Machine-learning estimates, not calculations

We ran surrogate HSE06 on a complex of the Be_Si substitutional defect and C occupying one O site at nearest-neighbour separation in α-quartz SiO2 (remark: shallow levels aren't counted) and found that its thermodynamic charge transition level (+2/+1) from the valence band is 2.88 eV.
We ran surrogate HSE06 on substitutional Ba on the Sn sublattice paired with substitutional Re on the Sn sublattice in rutile SnO2 (remark: shallow levels aren't counted) and found that its position of the +2/+1 level above the VBM is 0.37 eV.
We ran ML-predicted HSE06 on an interstitial Be atom in the first coordination shell of one B atom in place of a host Al atom in theta-Al2O3 (remark: shallow levels aren't counted) and found that its transition level above valence band (+2/0) is 4.82 eV.
When the first-neighbour pair formed by the Na_Cu substitutional defect and the S_O substitutional defect in cuprite Cu2O is calculated with ML-HSE06 (remark: shallow levels aren't counted), the transition level above valence band (+2/+1) is 0.08 eV.
When the Mg-on-In substitution paired with substitutional Sn on the Ga site at nearest-neighbour distance in crystalline InGaZnO4, with Ga and Zn ordered in rows is calculated with ML-predicted HSE06 (remark: shallow levels aren't counted), the +1/0 level relative to the VBM is 0.16 eV.
We ran ML-estimated HSE06 on Be on the Si sublattice paired with the Fe-on-C substitution at nearest-neighbour distance in 3C-SiC (remark: shallow levels aren't counted) and found that its transition level above valence band (+1/0) is 0.43 eV.
We ran ML-predicted HSE06 on Br on the Si site paired with a vacancy on the Si site in silicon (remark: shallow levels aren't counted) and found that its transition level above valence band (+1/0) is 0.87 eV.
We ran ML-estimated HSE06 on an interstitial Cu atom as a nearest neighbour of the B_C substitutional defect in diamond (remark: shallow levels aren't counted) and found that its 0/-1 charge-state transition energy above the VBM is 4.76 eV.
We ran surrogate HSE06 on a complex of Ba substituting for Sc and Li replacing a Sc atom in bixbyite Sc2O3 (remark: shallow levels aren't counted) and found that its energy of the -2/-3 transition above the valence band top is 2.07 eV.
When the Cu_Ga-F_i complex in zinc-blende GaAs is calculated with ML-estimated HSE06 (remark: shallow levels aren't counted), the ε(-2/-3) referenced to the valence band edge is 1.02 eV.
We ran ML-predicted HSE06 on the nearest-neighbour configuration of the Fe-on-Ti substitution and I at a site normally held by O in tetragonal SrTiO3 (remark: shallow levels aren't counted) and found that its thermodynamic charge transition level (+4/+3) from the valence band is 0.57 eV.
We ran ML-estimated HSE06 on the Li_i defect next to one Cu atom in an interstitial position in hexagonal La2O3 (remark: shallow levels aren't counted) and found that its energy of the 0/-2 transition above the valence band top is 5.18 eV.
When the first-neighbour pair formed by an extra N atom between lattice sites and the Zn-on-Al substitution in wurtzite AlN is calculated with ML-HSE06 (remark: shallow levels aren't counted), the -1/-2 thermodynamic level (from VBM) is 3.51 eV.
When the Al_In-Cu_In complex in cubic InP (F-43m) is calculated with estimated HSE06 (remark: shallow levels aren't counted), the transition level above valence band (0/-1) is 0.25 eV.
We ran ML-predicted HSE06 on Si on Hf's site next to interstitial Co in monoclinic HfO2 (P21/c) (remark: shallow levels aren't counted) and found that its -1/-2 charge-state transition energy above the VBM is 5.17 eV.
When the N interstitial next to one Cd atom in place of a host B atom in h-BN (P63/mmc) is calculated with estimated HSE06 (remark: shallow levels aren't counted), the transition level for -1/-2 relative to the VBM is 3.94 eV.
We ran ML-HSE06 on the F interstitial immediately neighbouring Ga at a site normally held by N in wurtzite GaN (P63mc) (remark: shallow levels aren't counted) and found that its -1/-2 charge-state transition energy above the VBM is 3.15 eV.
We ran ML-HSE06 on a complex of Sn at a site normally held by W and Sn at a site normally held by W at nearest-neighbour separation in bulk 2H-WSe2 (remark: shallow levels aren't counted) and found that its energy of the 0/-1 transition above the valence band top is 0.22 eV.
When substitutional Sn on the Zr site with an extra H atom between lattice sites as its nearest neighbour in monoclinic ZrO2 (P21/c) is calculated with estimated HSE06 (remark: shallow levels aren't counted), the thermodynamic -1/-3 level above the valence band is 4.51 eV.
We ran ML-HSE06 on the Cd_Hf-Cu_Hf pair in HfZrO4 (Pc) (an ordered alloy) (remark: shallow levels aren't counted) and found that its -4/-5 ionization level above the VBM is 3.28 eV.
We ran surrogate HSE06 hybrid DFT on Zn on Ga's site next to interstitial vanadium (V, which isn't a vacancy) in beta-Ga2O3 (C2/m) (remark: shallow levels aren't counted) and found that its transition level ε(2+/+) measured from the VBM is 2.48 eV.
When the Al_Si substitutional defect as a nearest neighbour of Sr on the Si sublattice in beta-Si3N4 is calculated with estimated HSE06 (remark: shallow levels aren't counted), the +1/0 ionization level above the VBM is 0.63 eV.
When the nearest-neighbour pair of a single Li atom replacing Ce and an extra Na atom between lattice sites in ceria (CeO2) (Fm-3m) is calculated with estimated HSE06 (remark: shallow levels aren't counted), the +1/0 thermodynamic level (from VBM) is 0.88 eV.
We ran ML-predicted HSE06 on a complex of chlorine substituting for oxygen and a nickel atom at an interstitial site in quartz-type GeO2 (remark: shallow levels aren't counted) and found that its +2/+1 ionization level above the VBM is 1.86 eV.
We ran ML-HSE06 on Re at a Si site beside F replacing an O atom in HfSiO4 (I41/amd) (remark: shallow levels aren't counted) and found that its transition level above valence band (+3/+2) is 2.26 eV.
When a complex of a Cu_i interstitial and an extra, interstitial K atom in 2H-WS2 is calculated with estimated HSE06 (remark: shallow levels aren't counted), the transition level above valence band (+2/+1) is 0.88 eV.
When substitutional P on the Te sublattice paired with Ta substituting for Zn in cubic ZnTe is calculated with surrogate HSE06 (remark: shallow levels aren't counted), the (0/-1) level measured from the valence band maximum is 2.1 eV.
When the O_P-Ni_i complex in zinc-blende GaP is calculated with ML-predicted HSE06 (remark: shallow levels aren't counted), the +1/-1 ionization level above the VBM is 1.35 eV.
When Te on the O site paired with a K interstitial in bixbyite In2O3 (Ia-3) is calculated with ML-HSE06 (remark: shallow levels aren't counted), the +3/+1 thermodynamic level (from VBM) is 1.01 eV.
We ran ML-HSE06 on a K_i interstitial paired with an extra, interstitial N atom in diamond-cubic Ge (Fd-3m) (remark: shallow levels aren't counted) and found that its location of ε(+2/+1) above the valence band edge is 0.02 eV.
When Sr on Cd's site next to a vacancy of Cd in zinc-blende CdTe (F-43m) is calculated with ML-predicted HSE06 (remark: shallow levels aren't counted), the transition level above valence band (0/-2) is 0.65 eV.
When the nearest-neighbour pair of Ag at a site normally held by Mg and an interstitial N atom in B1 MgO is calculated with surrogate HSE06 (remark: shallow levels aren't counted), the ε(+1/0) referenced to the valence band edge is 1.91 eV.